| crystal | space group | system | functional | remark | result |
|---|---|---|---|---|---|
| a-ZrO2 with a Ni3Ru overlayer, with 7 O/nm² at the interface | - | - | ML-r²SCAN | a learned potential made the glass | unrelaxed interfacial separation energy per unit area 2.48 J/m² |
| yttrium fluoride | #62 | Se in an interstitial position (Se_i) | an ML model of the study of a defect (r2SCAN, against HSE06's band edges) | further charges may be stable | formation energy of the defect with the Fermi level at mid-gap, under growth conditions that favour it 6.08 eV |
| WRh3 deposited on BAs (001) | - | - | ML-r2SCAN with HSE06 band edges | this method failed a lab check | n-type SBH 1.41 eV |
| Fe3Ga2(SeO3)6 | #14 | - | ML-r²SCAN | - | effective mass of electrons 29 m_e |
| HfVIr4 | #216 | - | ML-r²SCAN | - | plasma energy ħω_p 3.38 eV |
| Cs2SiTeSe2 | #12 | - | ML-r2SCAN+rVV10 | - | estimated electronic band gap 2.14 eV |
| Ba3O2(SiO4) | #36 | - | ML-r²SCAN | - | formation energy per atom -2.87 eV/atom |
| Cs2GdIO6 | Fm-3m | - | ML-r2SCAN+rVV10 | - | modulus of elasticity in shear 73 GPa |
| LaAl2Ag2Sn5Pt | #129 | - | ML-r²SCAN | - | estimated electronic band gap 0.00 eV |
| Sc4PtAl3 | #123 | - | ML-r²SCAN | - | plasma energy ħω_p 3.36 eV |
| Ti8Zn3Hg2Pb3O24 | #2 | - | ML-HSE06 | - | clamped-ion dielectric permittivity ε(∞) 4.96 |
| Ge0.9375Sn0.0625/Si0.5Ge0.5 on Si(110) | - | - | ML-HSE06+SOC | this method failed a lab check | valence band lineup (first layer measured from the second layer) 0.71 eV |
| RbYSnS4 | #4 | (001) facet | ML-r²SCAN | - | ionization potential (IP) 4.19 eV |
| rhombohedral RbPrSe2 (0001)/rhombohedral Ba3Nb2O8 (0001) heterointerface | - | - | ML-r2SCAN+rVV10 with HSE06 band edges | 4f levels left out | valence band lineup (film measured from the substrate) 2.52 eV |
| DyNiSn2 | #63 | (131) facet | ML-RPBE | - | ΔE_C (RPBE) 3.09 eV |
| lanthanum diselenide | #14 | substitutional O impurity at the Se site (OSe), in the growth regime where the defect forms most readily | ML-r2SCAN+rVV10 with HSE06 band edges | further charges may be stable | formation energy for E_F in the middle of the band gap 1.54 eV |
| amorphous 81.2SnO2·11.2HfO2·6.1ZnO·1.5Ga2O3 | - | - | ML-r2SCAN+rVV10 | a learned potential made the glass | density ρ 6.84 g/cm³ |
| Ba4P3RhN4 | #14 | - | ML-r²SCAN | - | estimated electronic band gap 0.00 eV |
| Mg3BeS4 | #121 | Be vacancy diffusion, ion charge: 2, path: the easiest | ML-r2SCAN on a learned potential's paths | - | migration barrier 1.32 eV |
| Sc-terminated aluminium diboride-structured ScB2 (0001) covered by Ni (111) | - | - | ML-r2SCAN+rVV10 | this method failed a lab check | work of separation 4.42 J/m² |
| Ba2Pt5Sn3 | #72 | - | ML-r²SCAN | - | estimated electronic band gap 0.00 eV |
| Sr2P6O17 | P21 | - | ML-r²SCAN | - | effective mass of a hole (m*_h) 20.6 m_e |
| SrYSn6 | #123 | - | ML-r²SCAN | - | modulus of elasticity in shear 24.2 GPa |
| rhombohedral perovskite-structured LaAlO3 (10−14) covered by Al3Sc (111) | - | - | ML-r2SCAN+rVV10 with HSE06 band edges | - | n-type SBH 1.11 eV |
| Lu2ScGaO6 | P21/c | (101) surface | ML-r²SCAN | - | ionization potential (IP) 5.94 eV |
| Sr6Mn5N | #167 | (0001) facet | ML-r²SCAN | - | γ_surf 0.49 J/m² |
| MgMnNi4 | F-43m | (331) surface | ML-r²SCAN | - | γ_surf 2.03 J/m² |
| ScFe(BO3)2 | #8 | absolute temperature 300 K | ML-r²SCAN | - | k_L (no isotope scattering) 9.9 W/(m·K) |
| Li5CoH8 | #65 | (010) facet, from the bulk band edges | ML-r²SCAN | - | ionization potential (IP) 4.56 eV |
| amorphous SiO2/HfO2 with an oxide layer of 75% Mg and 25% Pr | - | - | ML-r²SCAN | a learned potential made the glass; this method failed a lab check; the HfO2 is largely crystalline | threshold voltage shift -0.435 V |
| NdCu3S4 | #115 | (112) facet | an ML model of the study of adsorption in HSE06 (starting from r2SCAN's structures) | - | adsorption energy E_ads of C at the HSE06 level 3.97 eV |
| Gd2Cu(SO4)2(WO3)2 | P-1 | - | ML-r²SCAN | without LO-TO splitting | highest-frequency Γ mode without LO–TO splitting 1150 cm^-1 |